According to ML-r²SCAN+U, orthorhombic RbCr₃O₈ in Pnma, orthorhombic has an electron density of states mass of 11.8 m_e.
According to ML-r2SCAN, trigonal CaYSiH in P3m1, trigonal has an electron density of states mass of 1.45 m_e.
At the ML-r2SCAN level, monoclinic Rb₃TeO₄Cl in Cc, monoclinic shows an electron density of states mass of 0.63 m_e.
According to ML-r2SCAN, trigonal Rb₂BaZr₃O₈ in P3₂, trigonal has an electron density of states mass of 1.16 m_e.